Machine-learning estimates, not calculations

Task: estimate the estimated r²SCAN+rVV10 result for the monoclinic niobium diantimonide (001)/cubic TmMg(100) interface.
Answer: ideal work of separation (W_sep) 3.09 J m⁻²

Q: What does estimated r²SCAN+rVV10 give for the FeB-type titanium monoboride (101)/orthorhombic RuGa2(111) interface (remark: this method failed a lab check: work of separation)?
A: The ideal work of separation (W_sep) is 3.9 J m⁻².

Task: estimate the estimated r²SCAN+rVV10 result for P-43m Cu3VSe4(100) on R-3c InF3(10-14).
Answer: ideal work of separation (W_sep) 0.54 J m⁻²

Q: What does estimated r²SCAN+rVV10 give for the β-DyH2(111)/monoclinic Ba2Bi2O5(100) interface (remark: this method failed a lab check: work of separation)?
A: The ideal work of separation (W_sep) is 1.21 J m⁻².

Task: estimate the estimated r²SCAN+rVV10 result for the Sn-terminated calcium stannate (010)–rhodium(001) interface (remark: this method failed a lab check: a work of adhesion's change between two substrates).
Answer: separation work 2.44 J m⁻²

Q: What does estimated r²SCAN+rVV10 give for the A15 tungsten(111)/monoclinic cobalt monogermanide (110) interface?
A: The ideal work of separation (W_sep) is 5.33 J m⁻².

Q: What does estimated r²SCAN+rVV10 give for Ibam Ba2ZnSb2(010) on Pnnm FeAs2(010)?
A: The ideal work of separation (W_sep) is 0.62 J m⁻².

Task: estimate the estimated r²SCAN+rVV10 result for the α-Ti2Se(110)/tetragonal Nb3B2(100) interface.
Answer: ideal work of separation (W_sep) 4.41 J m⁻²

Task: estimate the estimated r²SCAN+rVV10 result for the tetragonal SrGa4(112)/tetragonal gold(I) iodide (001) interface (remark: this method failed a lab check: work of separation).
Answer: ideal work of separation (W_sep) 0.37 J m⁻²

Q: What does estimated r²SCAN+rVV10 give for the hexagonal indium nitride (11-20)/rhombohedral CuRhO2(01-12) interface?
A: The ideal work of separation (W_sep) is 1.66 J m⁻².

Task: estimate the estimated r²SCAN+rVV10 result for the cubic PdCu3(100)/tetragonal dimolybdenum boride (101) interface.
Answer: ideal work of separation (W_sep) 3.93 J m⁻²

Task: estimate the estimated r²SCAN+rVV10 result for RuAl(110) on W5Si3(101) (W5Si3 structure) (remark: this method has passed no lab check, and failed one on pairs that react).
Answer: separation work 4.29 J m⁻²

Q: What does estimated r²SCAN+rVV10 give for the tetragonal indium bismuthide (001)/body-centered cubic niobium(100) interface?
A: The ideal work of separation (W_sep) is 2.6 J m⁻².

Task: estimate the estimated r²SCAN+rVV10 result for the hexagonal scandium diboride (10-11)/orthorhombic Ag3Sn(001) interface.
Answer: ideal work of separation (W_sep) 1.96 J m⁻²

Task: estimate the estimated r²SCAN+rVV10 result for the orthorhombic Pd3S(111)/cubic sodium fluoride (100) interface (remark: this method failed a lab check: work of separation).
Answer: ideal work of separation (W_sep) 0.57 J m⁻²

Q: What does estimated r²SCAN+rVV10 give for the orthorhombic chrome carbide (001)/orthorhombic RbO(001) interface (remark: this method failed a lab check: work of separation)?
A: The ideal work of separation (W_sep) is 0.51 J m⁻².

Task: estimate the estimated r²SCAN+rVV10 result for Fd-3m ScNi2(110) on Pm-3m MgPd(100).
Answer: ideal work of separation (W_sep) 3.57 J m⁻²

Task: estimate the estimated r²SCAN+rVV10 result for the face-centered cubic gold(110)/Cu3Au-type NbIr3(110) interface.
Answer: ideal work of separation (W_sep) 3.42 J m⁻²

Task: estimate the estimated r²SCAN+rVV10 result for the α-Tl(10-10)/fcc copper(100) interface.
Answer: ideal work of separation (W_sep) 1.76 J m⁻²

Q: What does estimated r²SCAN+rVV10 give for the CaF2-type nickel disilicide (111)/orthorhombic strontium zinc oxide (100) interface (remark: this method failed a lab check: work of separation)?
A: The ideal work of separation (W_sep) is 1.52 J m⁻².

Task: estimate the estimated r²SCAN+rVV10 result for the rhombohedral LiRhO2(10-14)/hexagonal cadmium selenide (10-10) interface.
Answer: ideal work of separation (W_sep) 0.77 J m⁻²

Q: What does estimated r²SCAN+rVV10 give for the tetragonal Mo5Ge3(100)/monoclinic scandium niobate (010) interface (remark: this method failed a lab check: work of separation)?
A: The ideal work of separation (W_sep) is 1.33 J m⁻².

Task: estimate the estimated r²SCAN+rVV10 result for the L12 ThRh3(100)/tetragonal thallium indium diselenide (110) interface (remark: this method failed a lab check: work of separation).
Answer: ideal work of separation (W_sep) 2.65 J m⁻²

Q: What does estimated r²SCAN+rVV10 give for the cubic tantalum nitride (100)/bcc cesium(110) interface?
A: The ideal work of separation (W_sep) is 0.43 J m⁻².

Task: estimate the estimated r²SCAN+rVV10 result for the hexagonal Zr5Ge3(0001)/rhombohedral TlErS2(0001) interface (remark: this method failed a lab check: work of separation).
Answer: ideal work of separation (W_sep) 1.63 J m⁻²

Q: What does estimated r²SCAN+rVV10 give for Fd-3m Si(111) on P-31m CaSb2O6(10-11)?
A: The ideal work of separation (W_sep) is 2.44 J m⁻².

Q: What does estimated r²SCAN+rVV10 give for the L12 ThRh3(100)/tetragonal NbRu(111) interface?
A: The ideal work of separation (W_sep) is 5.66 J m⁻².

Task: estimate the estimated r²SCAN+rVV10 result for the orthorhombic calcium titanate (001)/cubic SiGe(110) interface.
Answer: ideal work of separation (W_sep) 1.77 J m⁻²

Task: estimate the estimated r²SCAN+rVV10 result for I41md TaP(001) on I4/mmm In(110).
Answer: ideal work of separation (W_sep) 3.35 J m⁻²

Q: What does estimated r²SCAN+rVV10 give for the rutile-type ruthenium dioxide (101)/trigonal CaZn2As2(0001) interface (remark: this method failed a lab check: work of separation)?
A: The ideal work of separation (W_sep) is 0.81 J m⁻².

Task: estimate the estimated r²SCAN+rVV10 result for the high-temperature barium metasilicate (001)/indium monoselenide (0001) [P63/mmc] interface.
Answer: ideal work of separation (W_sep) 0.29 J m⁻²

Q: What does estimated r²SCAN+rVV10 give for P63/mmc NiSb(0001) on C2/c ZrMo2O8(20-1) (remark: this method failed a lab check: work of separation)?
A: The ideal work of separation (W_sep) is 1.82 J m⁻².